Estimates for ideal, clean interfaces

surrogate r²SCAN+rVV10 gives Cmcm ScSi(111) on Fm-3m Pt(111) a work of separation of 4.43 J/m².
surrogate r²SCAN+rVV10 predicts that Ni (100) on a Ca2ZnN2 (001) substrate (remark: this method failed a lab check: work of separation) has a work of separation of 1.12 J/m².
surrogate r²SCAN+rVV10 predicts that Fm-3m Al(100) on F-43m BP(110) (remark: this method failed a lab check: work of separation) has a work of separation of 1.83 J/m².
surrogate r²SCAN+rVV10 predicts that P63mc GaN(0001)B on R-3m CsICl2(01-12) has a work of separation of 0.79 J/m².
surrogate r²SCAN+rVV10 predicts that ThNi2 (10-11) on a CoF2 (100) substrate (remark: this method failed a lab check: work of separation) has a work of separation of 1.89 J/m².
surrogate r²SCAN+rVV10 predicts that P63/mmc Pm(0001) on R-3 La4Ti3O12(0001) (remark: this method failed a lab check: work of separation) has a work of separation of 1.54 J/m².
surrogate r²SCAN+rVV10 gives AuI (001) on a Sb2Te2Se (0001) substrate a work of separation of 0.22 J/m².
surrogate r²SCAN+rVV10 gives P42/mmc PtS(101) on Fm-3m Rb2TeCl6(110) a work of separation of 0.27 J/m².
surrogate r²SCAN+rVV10 predicts that Nb (100) on a BeAl2O4 (100) substrate (remark: this method failed a lab check: work of separation) has a work of separation of 2.24 J/m².
surrogate r²SCAN+rVV10 gives ZrRu (100) on a LaAsTe (001) substrate (remark: this method failed a lab check: work of separation) a work of separation of 2.45 J/m².
surrogate r²SCAN+rVV10 gives Nb3Sn (110) on a Cu2SiS3 (010) substrate (remark: this method failed a lab check: work of separation) a work of separation of 3.5 J/m².
surrogate r²SCAN+rVV10 predicts that Cu (100) on a TiSi2 (010) (Cmcm) substrate has a work of separation of 4.1 J/m².
surrogate r²SCAN+rVV10 gives Fd-3m PrMg2(111) on Fd-3m LiGa(110) a work of separation of 1.67 J/m².
surrogate r²SCAN+rVV10 gives HfS2 (0001) on a ZnF2 (100) substrate a work of separation of 0.24 J/m².
surrogate r²SCAN+rVV10 gives Ta3Al2C (100) on a CdP2 (010) substrate (remark: this method failed a lab check: work of separation) a work of separation of 2.14 J/m².
surrogate r²SCAN+rVV10 gives Pd7Se4 (010) on an Ag4SiO4 (111) substrate (remark: this method failed a lab check: work of separation) a work of separation of 1.62 J/m².